Q: What does ML-DFT-r2SCAN give for monoclinic RbCrO3Cl (rubidium chlorochromate) [P21/c]?
A: The formation enthalpy is -1.90 eV per atom.